These calculated values have been blurred a little, so none is exact.

Using approximate HSE06 + spin-orbit coupling, we find that the change in electron Schottky barrier height for a-Ti0.50Si0.50/Si interface model 3 with In_Si in plane 3 (site 4, 4 Si in the first shell) is 0.43 eV.
Going by approximate HSE06 (VASP, unrelaxed, k points: 2, spin orbit: False), the change in electron Schottky barrier height for a-Mo0.33Si0.67/Si interface model 3 with Sn_Si in plane 4 (site 1, 4 Si in the first shell) should be 0.1 eV.
For the change in electron Schottky barrier height of S for Si in plane 1 (site 1, with 2 Ge and 2 Si as neighbours) at a contact of amorphous Ti0.50(Si,Ge)0.50 on Si0.5Ge0.5, sample 11, approximate r²SCAN (VASP, relaxed) yields -0.08 eV.
With exchange and correlation described by approximate r²SCAN (Ansatz, unrelaxed), the change in electron Schottky barrier height for the In-for-Si substitution in layer 2 of a-Ti0.50Si0.50/Si interface sample 19 (site 4, NN: 1 Ti + 4 Si) is 0.38 eV.
The approximate r²SCAN (VASP, relaxed) result for the change in electron Schottky barrier height of Sb in a void on the film side of the a-Ti0.50Si0.50/Si interface (wide sample 7, site 2, coordinated by 3 Ti and 6 Si) is about -0.11 eV.
The change in electron Schottky barrier height that approximate HSE06 + spin-orbit coupling assigns to the As-for-Si substitution in layer 1 of a-Ti0.50Si0.50/Si interface sample 11 (site 3, NN: 6 Ti + 2 Si) is about -0.06 eV.
What does approximate HSE06 (VASP, unrelaxed) give for the change in electron Schottky barrier height of S for Ge in the film (site 3, with 4 Ti and 3 Si as neighbours) at a contact of amorphous Ti0.50(Si,Ge)0.50 on Si0.5Ge0.5, wide sample 3? about 0.03 eV.
The approximate r²SCAN (VASP, relaxed, force limit: 0.01) change in electron Schottky barrier height for a substitutional gallium impurity at the a-Ti0.33(Si,Ge)0.67-on-Si0.5Ge0.5 contact (sample 2, atomic plane 2, Si site 1, first shell of 2 Ge and 2 Si) is 0.24 eV.
In approximate r²SCAN (VASP, relaxed, force limit: 0.015, k points: 4, spin orbit: False), the change in electron Schottky barrier height associated with In substituting for Si in atomic layer 1 (site 2, coordinated by 1 Ti, 3 Ge and 1 Si) in sample 3 of an amorphous Ti0.33(Si,Ge)0.67 contact on Si0.5Ge0.5 is about 0.51 eV.
Approximate HSE06 + spin-orbit coupling change in electron Schottky barrier height for the In-for-Si substitution in layer 2 of a-Ti0.62Si0.38/Si interface sample 2 (site 3, NN: 1 Ti + 4 Si): 0.3 eV.
In the case of the B-for-Si substitution in layer 1 of a-Co0.50Si0.50/Si interface sample 1 (site 2, NN: 3 Co + 4 Si), the change in electron Schottky barrier height from approximate HSE06 + spin-orbit coupling is about -0.15 eV.
We report the approximate HSE06 (VASP, unrelaxed) change in electron Schottky barrier height for S_Ge on the film side of the a-Ti0.50(Si,Ge)0.50/Si0.5Ge0.5 contact (wide sample 3, site 3, neighbors: 4 Ti + 3 Si) as about -0.1 eV.
Note on Sb for Ge in plane 4 (site 3, with 3 Ge and 1 Si as neighbours) at a contact of amorphous Ti0.50(Si,Ge)0.50 on Si0.5Ge0.5, sample 3: change in electron Schottky barrier height with approximate r²SCAN (VASP, relaxed, spin orbit: False) is -0.6 eV.
With the approximate r²SCAN (VASP, relaxed) functional, the change in electron Schottky barrier height for C at void site 2 (no neighbors) in the film of an a-Ti0.33Si0.67/Si contact (sample 4) works out to about -0.02 eV.
With approximate r²SCAN (VASP, relaxed), the change in electron Schottky barrier height for a-Ti0.50Ge0.50/Ge interface model 1 with Ga_Ge in plane 2 (site 2, 4 Ge in the first shell) is 0.4 eV.
